Estimated by a model fitted to DFT

| crystal | space group | system | method | remark | result |
|---|---|---|---|---|---|
| baddeleyite-type HfO2 | - | first-neighbour pair formed by the Mo_Hf substitutional defect and one F atom in an interstitial position | ML-estimated HSE06 | - | binding energy (positive if they attract) (Mo_Hf(0) + F_i(-1) → Mo_Hf–F_i(-1)) 0.07 eV |
| β-Si3N4 | - | Ta substituting for Si in the first coordination shell of C substituting for Si | ML-HSE06 | shallow levels aren't counted | transition level above valence band (-3/-5) 5.78 eV |
| wurtzite BeO | - | interstitial F next to interstitial Na | ML-HSE06 | - | binding energy of the +1 complex 0.32 eV |
| zinc-blende CdTe | - | nearest-neighbour pair of Re substituting for Cd and In occupying one Cd site | ML-predicted HSE06 | shallow levels aren't counted | CBM-referenced depth of ε(+2/+1) 0.54 eV |
| bixbyite Sc2O3 | - | Ta on the Sc site paired with a missing Sc atom | surrogate HSE06 | - | binding energy (positive if they attract) (Ta_Sc(+2) + v_Sc(+1) → Ta_Sc–v_Sc(+3)) 0.01 eV |
| wurtzite GaN | P63mc | Hf at a site normally held by Ga next to a single Fe atom replacing Ga | surrogate HSE06 | - | binding energy in the neutral charge state 1.14 eV |
| diamond (C) | - | F_i-N_i complex | ML-estimated HSE06 | shallow levels aren't counted | transition level above valence band (-1/-2) 4.3 eV |
| zinc-blende InP | - | C on P's site next to interstitial Be | ML-predicted HSE06 | - | binding energy associated with C_P(-1) + Be_i(+2) → C_P–Be_i(+1) 1.25 eV |
| zinc-blende ZnSe | - | As occupying one Se site as a nearest neighbour of substitutional Se on the Zn site | surrogate HSE06 | - | fixed-charge binding energy (q = -1) 0.57 eV |
| bixbyite Y2O3 | - | complex of a Sn_Y substitution and a hydrogen atom at an interstitial site | ML-predicted HSE06 | shallow levels aren't counted | ε(+2/0) − E_V 3.04 eV |
| 3C-GaP | - | complex of S in place of one P atom and W at a Ga site | ML-predicted HSE06 | - | neutral complex dissociation energy 1.26 eV |
| beta-Ga2O3 | C2/m | C_i-C_i pair | surrogate HSE06 | - | binding energy associated with C_i(0) + C_i(+1) → C_i–C_i(+1) 1.51 eV |
| 4H-SiC | - | O on Si's site next to Te on C's site | ML-HSE06 | - | binding energy of the complex formed via O_Si(0) + Te_C(0) → O_Si–Te_C(0) 3.62 eV |
| MgO | - | Na on interstitial sites [+1], rock-salt | estimated r2SCAN | - | long-range migration barrier 1.12 eV |
| monoclinic ZrO2 | - | complex of Cl replacing an O atom and S on the O site | ML-estimated HSE06 | - | binding energy (positive if they attract) (Cl_O(+1) + S_O(0) → Cl_O–S_O(+1)) 0.35 eV |
| bixbyite In2O3 | - | Ge_In-Mn_In complex | surrogate HSE06 | - | complex binding energy with E_F at the host's own trapped hole's level -0.49 eV |
| rutile GeO2 | P42/mnm | Ga_O substitution beside gallium replacing a germanium atom | estimated HSE06 | - | defect-pair binding energy for Ga_Ge(-1) + Ga_O(0) → Ga_Ge–Ga_O(-1) 0.17 eV |
| Hf0.5Zr0.5O2 in hafnia's polar orthorhombic form, with Hf and Zr in alternate (001) planes | - | Al substituting for Hf paired with Na on the Zr site | surrogate HSE06 | - | binding energy with pair and constituents neutral 1.4 eV |
| α-Al2O3 | - | nearest-neighbour configuration of Si substituting for Al and Si at a site normally held by Al | ML-HSE06 | shallow levels aren't counted | energy of the +2/0 transition above the valence band top 6.29 eV |
| crystalline InGaZnO4, with Ga and Zn ordered in rows | - | vacancy on the In sublattice and an empty Zn lattice site on neighbouring sites | estimated HSE06 | - | binding energy associated with v_In(0) + v_Zn(0) → v_In–v_Zn(0) 1.17 eV |
| zinc-blende GaAs | F-43m | Si occupying one Ga site and the C-on-Ga substitution on neighbouring sites | ML-HSE06 | - | fixed-charge binding energy for C_Ga(+1) + Si_Ga(+1) → C_Ga–Si_Ga(+2) -0.2 eV |
| α-quartz SiO2 | - | Li_i-Li_i complex | surrogate HSE06 | - | binding energy in the neutral charge state 3.75 eV |
| diamond-cubic Ge | Fd-3m | substitutional Bi on the Ge site and Cl occupying one Ge site side by side | ML-HSE06 | shallow levels aren't counted | ε(+1/0) referenced to the valence band edge 0.45 eV |
| h-BN | - | Y replacing a B atom beside F substituting for N | ML-estimated HSE06 | shallow levels aren't counted | distance of the -1/-2 level below the conduction band 0.52 eV |
| tetragonal rutile SnO2 | - | Mg on Sn's site next to interstitial Fe | ML-HSE06 | - | neutral-state association energy 5.2 eV |
| Si | - | +2 state of Hf on the Si site paired with a Si vacancy, diamond-cubic | ML-estimated r2SCAN | - | hopping barrier for long-range diffusion 2.1 eV |
| CaF2 | - | La atom at an interstitial site, q = +3, fluorite-type | ML-estimated r2SCAN | - | kinetic barrier to long-range diffusion 2.85 eV |
| wurtzite AlN | P63mc | K on Al's site next to Sc on Al's site | ML-HSE06 | - | energy gain upon K_Al(-2) + Sc_Al(0) → K_Al–Sc_Al(-2) 0.05 eV |
| zinc-blende AlAs | F-43m | interstitial K with a single Cl atom replacing As as its nearest neighbour | surrogate HSE06 | - | pair binding energy for a Fermi level at the conduction band's bottom 0.48 eV |
| rutile TiO2 | - | mobile interstitial Mn, q = +1 | ML-r2SCAN | - | kinetic barrier to long-range diffusion 1.13 eV |
| zinc-blende GaSb | - | mobile interstitial Ti in charge state +2 | surrogate HSE06 | - | kinetic barrier to long-range diffusion 1.28 eV |
| 2H-WSe2 | P63/mmc | B at a W site next to Mo substituting for W | estimated HSE06 | shallow levels aren't counted | (-1/-2) level measured from the valence band maximum 0.71 eV |